A fitted model's guesses for real and hypothetical materials (not calculations).

[ML-RPBE] LaAu4ZnAl2 intermetallic (space group R-3m), (11-26) surface: surface energy γ = 0.80 J/m²
[ML-DFT (r2SCAN)] NiRh2Zn intermetallic (space group P4/mmm): heat of formation = -0.17 eV atom⁻¹
[ML-r2SCAN+rVV10] a-ZrLaSiOx (Zr:La:Si = 65:19:16) (remark: a learned potential made the glass): dens. = 5.21 g/cc
[ML-DFT (r2SCAN)] Y2NiZn16 intermetallic (space group R3m), (0001) surface: surface energy γ = 1.26 J/m²
[ML-DFT (r2SCAN)] SrPtGe3 (strontium platinum germanide) (space group I4mm): electrical resistivity at 300 K = 21.2 micro-ohm cm
[ML-DFT (r2SCAN)] SrCaGe2O6 (010) (space group C2/c): surface energy γ = 0.85 J/m²
[ML-r2SCAN+rVV10] a-SiSnMgZnOx (Si:Sn:Mg:Zn = 52:24:16:8) (remark: a learned potential made the glass): dens. = 3.71 g/cc
[ML-DFT (r2SCAN)] Y2HfO5 (yttrium hafnium oxide) (space group C2/c), (20-1) surface: ionization energy = 6.31 eV
[ML-DFT (r2SCAN)] SiSeF8 (space group F-43m) (remark: without LO-TO splitting): maximum zone-center phonon frequency (no LO-TO splitting) = 828 cm-1
[ML-DFT (r2SCAN)] ZnBa2O2F2 (space group I4/mmm): predicted E_gap = 1.69 eV
[ML-DFT (r2SCAN)] CuSe (space group R-3m), (10-14) surface: surface energy γ = 0.26 J/m²
[ML-hybrid DFT (HSE06)] K2Se (space group Fm-3m), Ba on K's site (remark: further charges may be stable): donor level (+/0) above Ev = 2.96 eV
[ML-DFT (r2SCAN)] amorphous SiO2/HfO2 with a mixed-oxide dipole layer (75% Sn, 25% Ta) (remark: a learned potential made the glass; this method failed a lab check; the HfO2 is largely crystalline): ΔVth = -0.092 V
[ML-HSE06+SOC] AlAsP (P fraction 0.125)–CdSSe (Se fraction 0.5625) heterointerface, (001) orientation, at the in-plane lattice constant of GaAs (remark: this method failed a lab check): CBM of CdS0.4375Se0.5625 relative to AlAs0.875P0.125 = -0.85 eV
[ML-DFT (r2SCAN)] Yb3Ge5/ZnO(0001) interface: specific interfacial energy = -2.70 J/m²
[ML-DFT (r2SCAN)] CoSi2 on GaN(10-10): specific interfacial energy = 1.77 J/m²